Estimated by a model fitted to DFT

surrogate r²SCAN+rVV10 predicts that the cubic LuMg(100)/tetragonal thorium oxytelluride (001) interface (remark: this method failed a lab check: work of separation) has an ideal work of separation of 1.36 J m⁻².